The numbers that follow are not calculations or measurements: all are machine-learned estimates of what the specified method would give. Some random noise has been added.

At the ML-estimated r2SCAN+rVV10 level, the work of separation after relaxation for polar orthorhombic hafnia-type ZrO2(100) coated with TiN(001), with B at 0.35 monolayer coverage at the boundary (remark: this method failed a lab check: a work of adhesion's change between two substrates) is about 2.6 J/m2.
The ML-estimated r2SCAN+rVV10 functional places the work of separation after relaxation for the Ca(111)-on-N-terminated Ta2N(11-21) interface carrying 9.8 atoms of C per square nanometre (remark: this method has passed no lab check, and failed one on pairs that react) at 0.9 J/m2.
When the complex formed when interstitial Li joins a vacancy with three Te on neighbouring lattice sites in silicon is treated with ML-estimated HSE06, the trap binding energy (last interstitial only, all species neutral, positive if trapped) is 1.2 eV.
For Pb(001)/B-terminated NbB2(0001) with a sheet density of 9.0e14 F atoms per cm² between film and substrate (remark: this method has passed no lab check, and failed one on pairs that react), the ML-estimated r2SCAN+rVV10 work of separation (relaxed, with the impurity staying on whichever surface gives the lower energy) is 0.6 J/m2.
If ML-estimated r2SCAN is used for the Bi_Si substitutional defect at the plane of contact between NiGe (MnP type) and SiGe(001) (remark: an idealized interface), the resulting segregation energy per dopant atom is about -1.3 eV.
